Machine-learning estimates, not calculations

compound & functional & remark & work of separation W_sep [J/m^2] \\
\hline
ThIr5 (10-10) [P6/mmm]/Ru (10-10) [P63/mmc] stack & estimated r²SCAN+rVV10 & - & 5.76 \\
PrPt2 (111) [Fd-3m]/YScO3 (110) [Pnma] stack & estimated r²SCAN+rVV10 & this method failed a lab check: work of separation & 2.16 \\
SiSe2 (010) [Ibam]/BaSnO3 (110) [Pm-3m] stack & estimated r²SCAN+rVV10 & - & 0.34 \\
TaIr3 (100) [Pm-3m]/InGaSb2 (001) [P-4m2] [zincblende (100)] stack & estimated r²SCAN+rVV10 & this method failed a lab check: work of separation & 3.34 \\
YNi2 (110) [Fd-3m]/Au (111) [Fm-3m] stack & estimated r²SCAN+rVV10 & - & 3.27 \\
ZnF2 (100) [P42/mnm]/AgCd2GaS4 (100) [Pmn21] stack & estimated r²SCAN+rVV10 & - & 0.79 \\
Mo3B2 (201) [P4/mbm]/GdSb (100) [Fm-3m] stack & estimated r²SCAN+rVV10 & - & 2.52 \\
R-3c GaBO3(10-14) on P213 OsSi(100) & estimated r²SCAN+rVV10 & - & 1.42 \\
Pnma NiGe(001) on F-43m SiGe(110) & estimated r²SCAN+rVV10 & this method failed a lab check: work of separation & 2.13 \\
B13C2 (01-12) [R-3m]/Co (0001) [P63/mmc] stack & estimated r²SCAN+rVV10 & - & 4.19 \\
Co (10-10) [P63/mmc]/Au (110) [Fm-3m] stack & estimated r²SCAN+rVV10 & - & 3.34 \\
TiGa3 (112) [I4/mmm]/IrF3 (10-14) [R-3c] stack & estimated r²SCAN+rVV10 & this method failed a lab check: work of separation & 3.08 \\
BAs (111)B [F-43m]/HfSe2 (0001) [P-3m1] stack & estimated r²SCAN+rVV10 & - & 0.77 \\
WC (11-20) [P-6m2]/PrB6 (111) [Pm-3m] stack & estimated r²SCAN+rVV10 & - & 3.41 \\
Hf (10-10) [P63/mmc]/CdBr2 (0001) [P63mc] stack & estimated r²SCAN+rVV10 & this method failed a lab check: work of separation & 0.73 \\
ZrRh3 (110) [Pm-3m]/Yb (111) [Fm-3m] stack & estimated r²SCAN+rVV10 & - & 3.35 \\
Fm-3m Pt(110) on Cmcm LaRh(010) & estimated r²SCAN+rVV10 & - & 4.13 \\
Sr2Ru3O10 (100) [C2/m]/Ni5Ge3 (110) [C2] stack & estimated r²SCAN+rVV10 & - & 1.88 \\
Pt2B (10-10) [P63/mmc]/CrO2 (101) [P42/mnm] stack & estimated r²SCAN+rVV10 & - & 2.28 \\
R-3m MoB2(01-12) on Fm-3m NaCl(100) & estimated r²SCAN+rVV10 & this method failed a lab check: work of separation & 0.7 \\
SiO2 (001) [P41212]/RbCaF3 (100) [Pm-3m] stack & estimated r²SCAN+rVV10 & - & 1.39 \\
CoB (210) [Pnma]/Ta2Si (211) [I4/mcm] stack & estimated r²SCAN+rVV10 & - & 4.29 \\
NbN (100) [Fm-3m]/InGaAs2 (100) [P-4m2] [zincblende (110)] stack & estimated r²SCAN+rVV10 & this method failed a lab check: work of separation & 1.08 \\
P63/mmc Ti2AlN(0001) on Pm-3m Sc3InN(110) & estimated r²SCAN+rVV10 & - & 2.31 \\
MgB2 (0001) [P6/mmm]/SrPd5 (0001) [P6/mmm] stack & estimated r²SCAN+rVV10 & - & 4.06 \\
RuB2 (001) [Pmmn]/LaCu2 (10-10) [P6/mmm] stack & estimated r²SCAN+rVV10 & - & 3.55 \\
R-3m LiPb(11-20) on R-3c Cr2O3(0001) & estimated r²SCAN+rVV10 & this method failed a lab check: work of separation & 2.11 \\
Ru (10-10) [P63/mmc]/ZnCN2 (110) [I-42d] stack & estimated r²SCAN+rVV10 & this method failed a lab check: work of separation & 1.35 \\
LuIr2 (111) [Fd-3m]/Te4O9 (0001) [R-3] stack & estimated r²SCAN+rVV10 & this method failed a lab check: work of separation & 3.48 \\
Pnnm Zr2Se(100) on Ibam Ba2ZnBi2(011) & estimated r²SCAN+rVV10 & this method failed a lab check: work of separation & 1.08 \\
TbMg (110) [Pm-3m]/Cu3Au (111) [Pm-3m] stack & estimated r²SCAN+rVV10 & - & 2.77 \\
ZrAl3 (101) [I4/mmm]/Ni2In3 (0001) [P-3m1] stack & estimated r²SCAN+rVV10 & - & 2.28 \\